Learned estimates of DFT results (not calculations):

Q: What does ML-r²SCAN give for Y6Sc2OC (Fm-3m)?
A: The Poisson ratio is 0.238.